Surrogate-model predictions for materials that may not exist

When cubic MnO(100) deposited on cubic BaSnO3(110), coincidence cell 3 is calculated with ML-r2SCAN+rVV10 (remark: this method failed a lab check), the separation work is 1.19 J/m².
We ran ML-r2SCAN+rVV10 on non-crystalline S23Se25Sn25Ti27 (remark: a learned potential made the glass) and found that its energy of formation is -0.72 eV/atom.
When Zn8Ca3 (#2) is calculated with ML-DFT (r2SCAN), the Drude plasma frequency is 4.34 eV.
We ran ML-r2SCAN+rVV10 on Na2PuSe3 (#113) and found that its predicted electronic band gap is 0.39 eV.